Predictions of a model fitted to DFT for known or invented materials (not simulated directly)

At the ML-r2SCAN+rVV10 level, Sb₃IrO₆ (P2₁/m) shows a bulk elastic modulus of 45.1 GPa. At the ML-r²SCAN level, Zr₂Mn₃Pd (P6₃/mmc) shows a bulk elastic modulus of 101 GPa. At the ML-r²SCAN level, BC₂N (R3m) shows a bulk elastic modulus of 350 GPa. According to ML-r²SCAN, LaPtPO (C2/m) has a bulk elastic modulus of 110 GPa.